compound & space group & method & crystal density [g/cm3] \\
\hline
W$_7$Se$_6$S$_8$ & P-62c, No. 190 & ML-r2SCAN+rVV10 & 8.17 \\
Cr$_2$Lu$_6$EuNaO$_{16}$ & P1, No. 1 & ML-DFT (r2SCAN) & 7.99 \\
AuZn$_2$Sb$_3$Se$_6$ & P-62m, No. 189 & ML-DFT (r2SCAN) & 6.11 \\
Mg$_2$Cr$_7$Fe$_9$B$_6$Pt$_{18}$ & Fmm2, No. 42 & ML-DFT (r2SCAN) & 13.5 \\
In$_3$PtSr$_3$Ge$_2$ & P-62m, No. 189 & ML-DFT (r2SCAN) & 6.88 \\
HgLiSe$_2$ & C2/c, No. 15 & ML-r2SCAN+rVV10 & 6.66 \\
ZnNi$_4$O$_5$ & Cmc2$_1$, No. 36 & ML-hybrid DFT (HSE06) & 6.42 \\
AuBe5-type Ni$_5$U & - & ML-DFT (r2SCAN) & 11.4 \\